README: all listed values are machine-learned estimates of what the stated method would give and should not be cited as calculations or measurements. Some random noise has been added.

The predicted interface segregation energy for substitutional Bi on the Ge site at the ScGe/Ge(111) interface (remark: an idealized interface), using ML-r2SCAN, is -1.04 eV.
The ML-r2SCAN prediction for the energy of segregation (dopant at the optimal interface site minus dopant in the semiconductor) of an extra Fe atom between lattice sites at the buried interface of CuZn-covered Ge(111) (remark: an idealized interface) is -1.6 eV.
For a single Ni interstitial at the interface between amorphous Zr0.6Tm0.4O1.54N0.17 and Si(001) (remark: an idealized interface; a learned potential made the glass), the energy of segregation (dopant at the optimal interface site minus dopant in the semiconductor) expected from ML-r2SCAN is -1.7 eV.
Within ML-r2SCAN, the dopant segregation energy (positive if the dopant prefers the semiconductor interior to every interface site) for P substituting for Si at the Si(111) face beneath a layer of Y (hcp) (remark: an idealized interface) comes to -3.0 eV.
In the case of an interface between Sn (white tin) and Si(001) containing B on a host lattice site (remark: an idealized interface), the dopant segregation energy (best interface site relative to the semiconductor interior, negative if the interface is preferred) from ML-r2SCAN is about -0.42 eV.
For a single Cr interstitial located at the Si(001)/amorphous Sc0.9Hf0.1O1.55 boundary (remark: an idealized interface; a learned potential made the glass), ML-r2SCAN gives the segregation energy (negative when the best interface site is more stable than a site inside the semiconductor) as about 0.9 eV.
ML-r2SCAN puts the segregation energy for an extra Cr atom between lattice sites in the interfacial region of NbPt2/Si(110) (remark: an idealized interface) at -1.6 eV.
For the bulk-to-interface transfer energy (dopant energy at the best interface site minus that in the semiconductor) for an extra Hf atom between lattice sites at the interface of Si(001) with an overlayer of VN (remark: an idealized interface), the ML-r2SCAN value is -3.2 eV.
In the ML-r2SCAN description of substitutional Bi in the interfacial region of Sc2Pt (relaxed from COD 2106085)/Si(001) (remark: an idealized interface), the dopant segregation energy (best interface site relative to the semiconductor interior, negative if the interface is preferred) is -1.3 eV.
Checked the ML-r2SCAN segregation energy for the Zn_i defect at the plane of contact between RhO2 and Ge(111) (remark: an idealized interface) and got -3.1 eV.
Property: segregation energy (negative when the best interface site is more stable than a site inside the semiconductor); system: the Hf_i defect where CaBi2 meets Si(001) (remark: an idealized interface); ML-r2SCAN value: -1.89 eV.
Checked the ML-r2SCAN best-site segregation energy for the Pd_i defect at the buried interface of Pt-covered Ge(110) (remark: an idealized interface) and got -2.2 eV.
Question: For Sn on a host lattice site at the interface between Ti5Si3 and SiGe(001) (remark: an idealized interface), what is the dopant segregation energy (positive if the dopant prefers the semiconductor interior to every interface site) in ML-r2SCAN? Answer: -0.6 eV.
Applied to Zn at an interstitial site at the boundary between Ge(001) and a film of alpha-FeSi2 (remark: an idealized interface), ML-r2SCAN gives the energy of segregation (dopant at the optimal interface site minus dopant in the semiconductor) as about -2.6 eV.
